ML-DFT-r2SCAN predicts that tetragonal ordered AlAs0.8P0.2 [I-4] has an electronic permittivity by r2SCAN of 8.1.
an ML model of a dielectric-dependent hybrid with spin–orbit coupling gives β-Ga2O3/β-Al1.5In0.5O3, strained to β-In0.5Ga1.5O3 (001) (remark: this method failed a lab check) an electron barrier from the first layer into the second of 0.88 eV.
ML-r²SCAN+U predicts that monoclinic Rb2Sc2V2NiO10 [Pc] has an estimated band gap of 2.99 eV.
ML-HSE06 with spin–orbit coupling gives GaSb/In0.3125Al0.6875As0.5Sb0.5 on InP(001) (remark: this method failed a lab check) a hole barrier from the first layer into the second of 0.67 eV.
ML-DFT-r2SCAN predicts that SnMnIn3 [I-4m2] has a phonon-limited resistivity at 300 K of 42.4 μΩ cm.
ML-r²SCAN with HSE06 band edges predicts that Pd3Sn/4H-SiC(000-1) (remark: this method failed a lab check) has an electron barrier of 1.06 eV.
ML-DFT-r2SCAN gives hexagonal La7Ag3 [P63mc] a plasma frequency of 1.61 eV.
ML-DFT-r2SCAN predicts that amorphous Al0.81Zr0.1La0.09O0.74N0.54 (remark: a learned potential made the glass) has a static dielectric constant of 12.9.
ML-r²SCAN+rVV10 with HSE06 band edges gives Mg(0001)/Ca-terminated CaSnO3(010) (orthorhombic perovskite type) an electron barrier of 0.01 eV.
ML-DFT-HSE06 gives triclinic K2Sc6V2Mo3O24 [P-1] an electronic permittivity of 3.34.
ML-r²SCAN+rVV10 with HSE06 band edges predicts that the PtAl(110)/SiSe2(010) contact, lattice match 2 (remark: this method failed a lab check) has an electron barrier of 0.66 eV.
ML-r²SCAN+rVV10 gives ML ZrNCl/Ru(10-10) a unrelaxed work of separation of 0.59 J/m².
ML-DFT-r2SCAN gives cubic InMnO3(311) [Fd-3m] a surface energy of 1.15 J/m2.
ML-r²SCAN+rVV10 gives C2H6N4S2 [C2/c] a hole mass of 4.8 m_e.
ML-r²SCAN+rVV10 gives TbZn(111) grown on NdScO3(001) (remark: this method failed a lab check) a work of separation of 1.94 J/m².
an ML model of a learned potential gives amorphous SiO2-SrO-La2O3 (molar ratio 50:36.4:13.6) a density of 4.19 g/cm³.
ML-DFT-r2SCAN predicts that tetragonal Zr4LiSe2 [I4/mmm] has a shear modulus of 38.5 GPa.
ML-r²SCAN+rVV10 with HSE06 band edges predicts that the HfSe3(001)/GeSe(001) heterointerface has a valence offset (film less substrate) of -0.60 eV.
ML-DFT-r2SCAN predicts that orthorhombic Ag4SiTe4(110) [P2221] has an ionization energy of 5.17 eV.
ML-DFT-r2SCAN predicts that cubic Y3Sc5O12 [Ia-3d] has a bulk modulus of 145 GPa.
ML-DFT-r2SCAN predicts that BaSnIr2O6 [C2/m] has a formation energy of -1.56 eV/atom.
ML-DFT-HSE06 predicts that Sr4MnPuO8 [Cmmm] has an electronic permittivity of 4.18.
ML-r²SCAN+rVV10 gives amorphous Si0.77Ca0.23O0.36N0.94 (remark: a learned potential made the glass) a density of 2.92 g/cm³.
ML-r²SCAN+rVV10 with HSE06 band edges gives the N self-interstitial in triclinic C4H9N4Sb [P-1] (remark: further charges may be stable) a transition level above valence band (0/-1) of 2.01 eV.
ML-r²SCAN+rVV10 with HSE06 band edges predicts that the YP(100)/SnSe(100) [Pnma] contact (remark: this method failed a lab check) has an electron barrier of 0.59 eV.
ML-DFT-r2SCAN gives orthorhombic U3TaC3(112) [Cmcm] a work function of 2.95 eV.
ML-DFT-HSE06 gives Rb2AgTaSe4 [Fddd] an estimated band gap of 2.96 eV.
ML-DFT (LDA) predicts that orthorhombic Mo2Re5N8 [Cmmm] has a bulk modulus of 357 GPa.
ML-DFT-PBEsol gives orthorhombic La2MgY2 [Immm] a bulk modulus of 34.9 GPa.
ML-DFT-r2SCAN gives a neutral In vacancy in CaSc7In8Te16 [P-1] (In-rich) a formation energy of -0.19 eV.
ML-r²SCAN+rVV10 predicts that Ba(110)/LiCl(001) (rock salt type) (remark: this method failed a lab check) has a work of separation of 0.22 J/m².
ML-DFT-r2SCAN gives cubic Ti4Bi3(611) [I-43d] a surface energy of 0.83 J/m2.